Machine-learning estimates.

When CsMg3ZnAs3 in Pmm2 is calculated with ML-r2SCAN+rVV10, the m_h is 0.88 m0.